## Ti2Ru17 (R-3m)
ML-r2SCAN results
states at Fermi level: 0.93 per eV per atom

## Sr4Fe2Rh (P21, No. 4)
ML-r2SCAN results
resistivity times mean free path along worst axis: 101 ×10⁻¹⁶ Ω m²

## LaPb3 (110)/Ba3TiS5 (001)
ML-r²SCAN+rVV10 results
shortest distance across: 2.74 Å

## VCo4 (I4/m, No. 87)
ML-r2SCAN results
Poisson ratio: 0.291